| Formula | Symmetry | Theory | Result |
|---|---|---|---|
| Sr3Mg2O3S4 | P63 | ML-r2SCAN+U and HSE06 | ion-clamped dielectric constant 3.89 |
| Li3AgPo2Se2S4 | Cc | ML-HSE | ion-clamped dielectric constant 8.3 |
| Cs2MnNO | C2/c | ML-HSE | ion-clamped dielectric constant 4.22 |
| CuIn4O3(OH)9 | P1 | ML-HSE | ion-clamped dielectric constant 3.29 |
| Ca4MgGa2Si3O14 | P1 | ML-HSE | ion-clamped dielectric constant 2.84 |
| MgGaAt5 | C2/m | ML-r²SCAN | ion-clamped dielectric constant (r²SCAN) 5.55 |
| V2FeCu2RhO7 | P2/m | ML-HSE06, on the structure from r2SCAN+U | ion-clamped dielectric constant 7.37 |
| Fr2Rb4Ag3Au3Cl18 | F222 | ML-r2SCAN and r2SCAN+rVV10 | ion-clamped dielectric constant 4.01 |
| CuCrTiS4 | P2 | ML-r²SCAN | ion-clamped dielectric constant (r²SCAN) 15.7 |
| MgNiTiO4 | Pnnm | ML-r2SCAN+U and HSE06 | ion-clamped dielectric constant 4.19 |
| gallium orthotantalate | P21/c | ML-HSE | ion-clamped dielectric constant 4.53 |
| Co2AgAsF10 | I-4 | ML-HSE | ion-clamped dielectric constant 2.32 |
| SrGaNbO5 | C2/c | ML-r²SCAN | ion-clamped dielectric constant 4.17 |
| Be3GeSb4(BF4)4F18 | P1 | ML-r²SCAN | ion-clamped dielectric constant (r²SCAN) 2.18 |
| Li3As4O12 | P1 | ML-HSE | ion-clamped dielectric constant 3.37 |
| SrIrTeO6 | P-6c2 | ML-r²SCAN | ion-clamped dielectric constant (r²SCAN) 4.66 |
| Ta2Fe3AlSb | Pnma | ML-HSE | ion-clamped dielectric constant 21.3 |
| SrIn2P2 | P63/mmc | ML-r²SCAN | ion-clamped dielectric constant (r²SCAN) 10.2 |
| Na4SrN2 | I41/amd | ML-r²SCAN | ion-clamped dielectric constant 5.66 |
| SmTlSeS | P21 | ML-r2SCAN and r2SCAN+rVV10 | ion-clamped dielectric constant 7.54 |
| YGa3(AlO3)4 | R32 | ML-HSE | ion-clamped dielectric constant 3.45 |
| Ba10Mg7Co7WN18 | C222 | ML-r2SCANh | ion-clamped dielectric constant 6.94 |
| molybdenum dinitride | Fd-3m | ML-r²SCAN | ion-clamped dielectric constant (r²SCAN) 11.9 |
| NaDySe2 | R-3m | ML-HSE | ion-clamped dielectric constant 5.34 |
| beta-aluminium trifluoride | - | ML-r²SCAN | ion-clamped dielectric constant 1.86 |
| Ra3Si2B6O16 | P-1 | ML-HSE | ion-clamped dielectric constant 2.81 |
| CTa2O6 | Cc | ML-HSE | ion-clamped dielectric constant 4.36 |
| Mg2NBr | C2/c | ML-r²SCAN | ion-clamped dielectric constant 4.41 |
| P2Se2O9 | Cc | ML-HSE | ion-clamped dielectric constant 3.76 |
| barium calcium tungsten oxide | P21/c | ML-r²SCAN | ion-clamped dielectric constant (r²SCAN) 4.19 |
| Rb2Bi4O11 | C2/m | ML-HSE | ion-clamped dielectric constant 3.90 |
| Na3BO3 | P21/c | ML-r²SCAN | ion-clamped dielectric constant 2.37 |